ML-r2SCAN+rVV10 with HSE06 band edges predicts that a TiSi2(010) (Cmcm)/CsCl(110) Schottky contact (remark: this method failed a lab check) has an electron barrier height of 1.85 eV.

ML-r2SCAN+rVV10 with HSE06 band edges predicts that Pm-3m ZrIr3(111) on P63/mmc MoS2(0001) (remark: this method failed a lab check) has an electron barrier height of 0.52 eV.

ML-r2SCAN+rVV10 with HSE06 band edges gives a K(110)/CaGa2As2(10-14) Schottky contact (remark: this method failed a lab check) an electron barrier height of 0.68 eV.

ML-r2SCAN+rVV10 with HSE06 band edges gives a Cu(110)/YOF(0001) Schottky contact (remark: this method failed a lab check) an electron barrier height of 2.70 eV.

ML-r2SCAN+rVV10 with HSE06 band edges gives an In(101)/InSiTe3(0001) Schottky contact (remark: this method failed a lab check) an electron barrier height of 0.00 eV.

ML-r2SCAN+rVV10 with HSE06 band edges gives a Ti5Se4(110)/SrZrN2(10-14) Schottky contact (remark: this method failed a lab check) an electron barrier height of -0.16 eV.

ML-r2SCAN+rVV10 with HSE06 band edges predicts that a Cd(0001)/AlInP2(100) [zincblende (110)] Schottky contact (remark: this method failed a lab check) has an electron barrier height of 1.14 eV.

ML-r2SCAN+rVV10 with HSE06 band edges predicts that an Ag(111)/AgGaTe2(110) Schottky contact (remark: this method failed a lab check) has an electron barrier height of 0.47 eV.

ML-r2SCAN+rVV10 with HSE06 band edges predicts that a K(111)/NaHF2(01-12) Schottky contact (remark: this method failed a lab check) has an electron barrier height of 1.08 eV.

ML-r2SCAN+rVV10 with HSE06 band edges predicts that a Ta2Se3(10-1)/Ca2PI(10-14) Schottky contact, lattice match 4 (remark: this method failed a lab check) has an electron barrier height of 1.68 eV.

ML-r2SCAN+rVV10 with HSE06 band edges predicts that Im-3m Nb(100) on P4/nmm BaHfN2(001) (remark: this method failed a lab check) has an electron barrier height of 0.04 eV.

ML-r2SCAN+rVV10 with HSE06 band edges predicts that Fm-3m Al(111) on P4mm PbTiO3(100) (remark: this method failed a lab check) has an electron barrier height of 0.31 eV.

ML-r2SCAN+rVV10 with HSE06 band edges predicts that a TaC(100)/Sc2O3(100) Schottky contact (remark: this method failed a lab check) has an electron barrier height of 1.66 eV.

ML-r2SCAN+rVV10 with HSE06 band edges gives a Ta2C(0001)/V2MoO8(010) Schottky contact (remark: this method failed a lab check) an electron barrier height of -0.18 eV.

ML-r2SCAN+rVV10 with HSE06 band edges gives a MoC(11-20)/CaF2(110) Schottky contact (remark: this method failed a lab check) an electron barrier height of 3.00 eV.

ML-r2SCAN+rVV10 with HSE06 band edges gives P63/mcm Ti5Si3(0001) on P4/ncc Sr3SiO5(101) (remark: this method failed a lab check) an electron barrier height of 1.59 eV.

ML-r2SCAN+rVV10 with HSE06 band edges gives a Gd2BiO2(001)/rhombohedral InSe(0001) Schottky contact, lattice match 2 (remark: this method failed a lab check; 4f levels left out) an electron barrier height of 0.48 eV.

ML-r2SCAN+rVV10 with HSE06 band edges predicts that R-3m PtCoO2(01-12) on P212121 BaSiO3(001) (remark: this method failed a lab check) has an electron barrier height of 3.11 eV.

ML-r2SCAN+rVV10 with HSE06 band edges gives P63/mmc C(0001) on C2/m HgCdO2(11-1) (remark: this method failed a lab check) an electron barrier height of 0.50 eV.

ML-r2SCAN+rVV10 with HSE06 band edges predicts that Fd-3m TiW(100) [bcc (100)] on Pa-3 RuTe2(100) (remark: this method failed a lab check) has an electron barrier height of -0.39 eV.

ML-r2SCAN+rVV10 with HSE06 band edges gives a Ta2N(11-2-1)/CaMg2Bi2(0001) Schottky contact, lattice match 2 (remark: this method failed a lab check) an electron barrier height of 0.36 eV.

ML-r2SCAN+rVV10 with HSE06 band edges gives a Mo(110)/AlGaN2(110) [wurtzite (10-10)] Schottky contact, lattice match 3 (remark: this method failed a lab check) an electron barrier height of 1.77 eV.

ML-r2SCAN+rVV10 with HSE06 band edges gives I4/mmm Y2BiO2(001) on P21/c HfO2(111) (remark: this method failed a lab check) an electron barrier height of 0.94 eV.

ML-r2SCAN+rVV10 with HSE06 band edges predicts that a ThNi2(10-10)/Sr3P4(110) Schottky contact (remark: this method failed a lab check) has an electron barrier height of 0.52 eV.